| compound | symmetry | theory | wavelength of the dip in reflectivity [nm] |
|---|---|---|---|
| CuNiMn | Imm2 | ML-r²SCAN | 565 |
| AgPd3As4 | Immm | ML-r²SCAN+rVV10 | 492 |
| ZrMgRh6 | P4/mmm | ML-r²SCAN | 450 |
| YLaSbO | P4/nmm | ML-r²SCAN | 686 |
| Pt2Ag5Mg | I4/mmm | ML-r²SCAN | 442 |
| Sr2Cu4AsSb3 | P-4m2 | ML-r²SCAN | 667 |
| Sc6NiPt5 | Immm | ML-r²SCAN | 431 |
| Au4AgBa5 | P4/mmm | ML-r²SCAN | 514 |
| BaRe2O6 | Pbam | ML-r²SCAN | 471 |
| Y8As3PS4 | R-3m | ML-r²SCAN+rVV10 | 668 |
| Ru6Sr2CaAs6 | Immm | ML-r²SCAN | 558 |
| IrVWGe | F-43m | ML-r²SCAN | 458 |
| InNiSe2 | Pmm2 | ML-r²SCAN+rVV10 | 570 |
| CaRh2Ga | R-3m | ML-r²SCAN | 568 |
| AuPdSc2 | P4/mmm | ML-r²SCAN | 466 |
| GaCd2Mg3 | Cmmm | ML-r²SCAN | 536 |